Estimates for ideal, clean interfaces

| crystal | theory | remark | interfacial work of separation [J/m2] |
|---|---|---|---|
| Nb (110) (Im-3m)/BiOCl (001) (P4/nmm) | surrogate r2SCAN+rVV10 | this method failed a lab check: work of separation | 0.9 |
| ZnTiO3 (10-14) (R-3)/SiO2 (100) (I-42d) | surrogate r2SCAN+rVV10 | - | 2.8 |
| Zr2Ni (110) (I4/mcm)/Ba4Sb2O (101) (I4/mmm) | surrogate r2SCAN+rVV10 | this method failed a lab check: work of separation | 1.5 |
| Hf5Ge3 (0001) (P63/mcm)/HfTe5 (010) (Cmcm) | surrogate r2SCAN+rVV10 | - | 1.7 |
| Im-3m Mo(100) on Pnma YF3(010) | surrogate r2SCAN+rVV10 | this method failed a lab check: work of separation | 0.8 |
| MgO2H2 (0001) (P-3m1)/NaCl (100) (Fm-3m) | surrogate r2SCAN+rVV10 | - | 0.3 |
| SnO2 (100) (P42/mnm)/Ca2Si (001) (Pnma) | surrogate r2SCAN+rVV10 | - | 2.2 |
| ScPt3 (100) (Pm-3m)/HfW2 (100) (Fd-3m) | surrogate r2SCAN+rVV10 | - | 5.6 |